Calculated results with some random noise added

Q: What does approximate HSE06 hybrid DFT give for an interstitial Fe atom adjacent to substitutional Al (Fe_i–Al_Si) in Si?
A: The binding energy (positive if they attract) (Al_Si(-1) + Fe_i(+1) → Al_Si–Fe_i(0)) is 0.4 eV.

Q: What does approximate HSE06 hybrid DFT give for a Si-site vacancy adjacent to antisite C on the Si sublattice (VSi–CSi) in 4H-SiC (No. 186) (remark: C_Si–v_Si can rearrange into a lower defect; v_Si can rearrange into a lower defect)?
A: The binding energy (positive if they attract) (C_Si(0) + v_Si(-1) → C_Si–v_Si(-1)) is 0.23 eV.

Task: estimate the approximate HSE06 hybrid DFT result for a N-site vacancy adjacent to Ga incorporated on the Al sublattice (VN–GaAl) in AlN.
Answer: binding energy (positive if they attract) (Ga_Al(0) + v_N(+1) → Ga_Al–v_N(+1)) 0.3 eV

Q: What does approximate HSE06 hybrid DFT give for a vacancy of O next to a vacancy of O in α-Al2O3 (R-3c)?
A: The binding energy (positive if they attract) (v_O(+1) + v_O(+1) → v_O–v_O(+2)) is 0.42 eV.

Task: estimate the approximate HSE06 hybrid DFT result for Nb incorporated on the Hf sublattice adjacent to Lu incorporated on the Hf sublattice (NbHf–LuHf) in m-HfO2.
Answer: binding energy (positive if they attract) (Lu_Hf(0) + Nb_Hf(+1) → Lu_Hf–Nb_Hf(+1)) -0.03 eV

Q: What does approximate HSE06 hybrid DFT give for Y incorporated on the Hf sublattice adjacent to Ga incorporated on the Hf sublattice (YHf–GaHf) in HfZrO4 (No. 7) (an ordered alloy) (remark: the host may rearrange around Ga_Hf–Y_Hf(0))?
A: The binding energy (positive if they attract) (between neutral defects) is 0.58 eV.

Q: What does approximate HSE06 hybrid DFT give for Cl on O's site next to Sr on Zr's site in monoclinic ZrO2 (P21/c)?
A: The binding energy (positive if they attract) (Cl_O(0) + Sr_Zr(-2) → Cl_O–Sr_Zr(-2)) is 0.81 eV.

Q: What does approximate HSE06 hybrid DFT give for an As-site vacancy adjacent to C incorporated on the As sublattice (VAs–CAs) in GaAs (remark: v_As can rearrange into a lower defect)?
A: The binding energy (positive if they attract) (C_As(-1) + v_As(-1) → C_As–v_As(-2)) is 0.29 eV.

Q: What does approximate HSE06 hybrid DFT give for substitutional Be adjacent to substitutional B (BeC–BC) in diamond (C)?
A: The binding energy (positive if they attract) (B_C(-1) + Be_C(-1) → B_C–Be_C(-2)) is -0.99 eV.

Task: estimate the approximate HSE06 hybrid DFT result for an interstitial H atom adjacent to In incorporated on the Ga sublattice (H_i–In_Ga) in monoclinic Ga2O3.
Answer: binding energy (positive if they attract) (between neutral defects) -0.14 eV

Task: estimate the approximate HSE06 hybrid DFT result for an interstitial F atom adjacent to C incorporated on the Si sublattice (F_i–C_Si) in alpha-quartz SiO2 (No. 154) (remark: C_Si–F_i(0) can rearrange into a lower defect; C_Si–F_i can rearrange into a lower defect; F_i can rearrange into a lower defect).
Answer: binding energy (positive if they attract) (C_Si(0) + F_i(0) → C_Si–F_i(0)) 0.94 eV

Q: What does approximate HSE06 hybrid DFT give for an interstitial H atom adjacent to C incorporated on the Ga sublattice (H_i–C_Ga) in GaN?
A: The binding energy (positive if they attract) (Fermi level at the valence band's top) is 1.33 eV.